Estimated by a model fitted to DFT

| formula | space group | system | method | migration barrier [eV] |
|---|---|---|---|---|
| MgO (magnesium oxide) | - | Cd diffusing interstitially, net charge 0 | ML-predicted r2SCAN meta-GGA | 0.77 |
| ZnTe (zinc telluride) | - | Fe diffusing interstitially, singly positive | estimated HSE06 hybrid DFT | 0.41 |
| 3C-CSi | - | migration of the S_C–v_C pair, net charge 0 | surrogate r2SCAN meta-GGA | 4.13 |
| zircon-type HfO4Si | - | migration of the Se_O–v_O pair, doubly positive | estimated r2SCAN meta-GGA | 2.96 |
| orthorhombic N2OSi2 | - | Re diffusing interstitially, singly positive | surrogate r2SCAN meta-GGA | 0.94 |
| corundum Al2O3 | - | migration of the Si_O–v_O pair, net charge 0 | ML-predicted HSE06 hybrid DFT | 3.6 |
| rutile O2Sn | - | Ge diffusing interstitially, net charge 0 | ML-predicted HSE06 hybrid DFT | 0.69 |
| ZrO2 | P21/c | Ti migration by the interstitial mechanism, monoclinic, charge +3 | ML-estimated r2SCAN meta-GGA | 2.4 |